Estimates, from a fitted model

ML-estimated C12 [GPa]
Ag3GdI6 | 15
CoHo2O7P | 90
F20NiW3 | 12
NbGe0.0394B1.9306 | 120
Na0.92Li0.08F | 23
PbMg0.39Nb0.61O3 | 78
Ca2Cs3F21Ni7 | 40
La3NO9W | 78
Fe0.35Ni0.65 | 140
Fe2.925Ca0.081Mg0.069Al1.9Si2.98Ge0.02O12 | 110